These calculated values have been blurred a little, so none is exact

According to approximate HSE06, C on Si's site next to C on Si's site in zinc-blende SiC has a binding energy (positive if they attract) (Fermi level at the conduction band's bottom) of -0.3 eV.
At the approximate HSE06 level, the nearest-neighbour configuration of a single Ge atom replacing Si and the Si monovacancy in alpha-quartz SiO2 in P3221 (remark: a lower state of Ge_Si–v_Si(+1) may be missing; Ge_Si–v_Si can rearrange into a lower defect) shows a binding energy (positive if they attract) (Ge_Si(0) + v_Si(0) + h⁺ → Ge_Si–v_Si(+1)) of 1.6 eV.
According to approximate HSE06, a complex of interstitial H and Si substituting for B at nearest-neighbour separation in BN in F-43m has a binding energy (Fermi level at the valence band's top) of -0.39 eV.
At the approximate HSE06 level, a complex of a Mg_Hf substitution and a missing O atom in monoclinic HfO2 in P21/c shows a binding energy (attraction positive) for Mg_Hf(-2) + v_O(+1) → Mg_Hf–v_O(-1) of 0.54 eV.
At the approximate HSE06 level, Ga replacing a Mg atom paired with a N atom occupying an O site in rock-salt MgO (remark: Ga_Mg–N_O(+4) may not be converged) shows an energy released by the reaction Ga_Mg(+1) + N_O(+3) → Ga_Mg–N_O(+4) of -0.71 eV.
According to approximate HSE06, the B_Si substitutional defect next to the Bi_Si substitutional defect in diamond cubic Si in Fd-3m has a Fermi-level-dependent binding energy at mid-gap of 0.64 eV.
According to approximate HSE06, Al on In's site next to C on O's site in bixbyite In2O3 has a binding energy of the neutral pair of 0.76 eV.
At the approximate HSE06 level, the V_O-V_Y complex in bixbyite Y2O3 shows a binding energy of the neutral pair of 6.38 eV.
According to approximate HSE06, substitutional Sc on the Ga site paired with substitutional F on the N site at nearest-neighbour distance in wurtzite GaN has a fixed-charge binding energy (q = 0) of 0.33 eV.
According to approximate HSE06, a complex of interstitial O and interstitial O in β-Si3N4 (remark: O_i–O_i can rearrange into a lower defect; the host may rearrange around O_i(-2)) has a complex binding energy with E_F at mid-gap of 0.84 eV.
At the approximate HSE06 level, the first-neighbour pair formed by Si substituting for Hf and Y on the Hf sublattice in HfSiO4 in I41/amd shows a defect-pair binding energy for Si_Hf(-1) + Y_Hf(-1) → Si_Hf–Y_Hf(-2) of 0.27 eV.
At the approximate HSE06 level, a complex of N at a site normally held by O and the O monovacancy at nearest-neighbour separation in HfZrO4 in Pc (an ordered alloy) (remark: a level of N_O–v_O may be missing) shows a neutral complex dissociation energy of 2.63 eV.